MnRh₂AsN in P4/mmm, #123 was studied in ML-DFT (r2SCAN), where its log moment slope with log volume equals 0.84.
Within ML-r2SCAN+U, OsSiO₃ in Pm, #6 is found to have a log moment slope with log volume of 1.06.
V₅Si (vanadium silicide) in C2/m, #12 was studied in ML-DFT (r2SCAN), where its log moment slope with log volume equals 10.08.
intermetallic TiFeWCr in F-43m, #216 was studied in ML-DFT (r2SCAN), where its log moment slope with log volume equals 7.73.
intermetallic Ti₅Mn₄ in I4/mmm, #139 was studied in ML-DFT (r2SCAN), where its log moment slope with log volume equals 3.90.
Within ML-r2SCAN+U, Ca₆VCo₄SnO₁₆ in Fm-3m, #225 is found to have a log moment slope with log volume of 0.28.
Within ML-DFT (r2SCAN), intermetallic CoPt₆In in P4/mmm, #123 is found to have a log moment slope with log volume of 0.47.
Within ML-DFT (r2SCAN), intermetallic Sc₃Co₄Ag in R-3m, #166 is found to have a log moment slope with log volume of 1.44.
Within ML-r2SCAN+U, Mn₂TiO₄ (manganese titanium oxide) in Imma, #74 is found to have a log moment slope with log volume of 0.11.
FrMnHP₃O₁₀ in P-31m, #162 was studied in ML-r2SCAN+U, where its log moment slope with log volume equals 0.08.
intermetallic LaCoCuGa₅ in Imm2, #44 was studied in ML-DFT (r2SCAN), where its log moment slope with log volume equals 5.10.
Within ML-DFT (r2SCAN), MnPdGe (manganese palladium germanide) in P-62m, #189 is found to have a log moment slope with log volume of 0.50.
Within ML-r2SCAN+rVV10, BaCa2Ge3IrRu2 in I-4m2 is found to have a log moment slope with log volume of 0.68.
Within ML-r2SCAN+U, Cr2Si3TeO12 in Cc is found to have a log moment slope with log volume of 0.12.
Within ML-DFT (r2SCAN), MgY₂MnN₄ (magnesium yttrium manganese nitride) in Cmcm, #63 is found to have a log moment slope with log volume of 0.60.
Within ML-r2SCAN+U, PbV₆O₁₂ (lead vanadium oxide) in R-3, #148 is found to have a log moment slope with log volume of 0.27.